Estimates, from a fitted model

Columns: ML-estimated average volume per atom [Å³]; ML-estimated total thermal conductivity [W/(cm K)]; ML-estimated bulk modulus [GPa]; ML-estimated modulus of rigidity [GPa]
TmBV3, 14.8 0.18 134 72
CaMn6RuO12, 10.3 0.032 185 71
SnH2YbPO3, 13.3 0.027 54 30.5
BaAsSe3, 29 0.0069 26.0 13.8
Na2CuPtO4, 11.4 0.047 85 40.1
LiTe2F7, 14.7 0.011 27.3 14.1
KAgTeH6O6, 11.5 0.0067 27.4 11.4
CsGd5S8, 25 0.010 59 29.6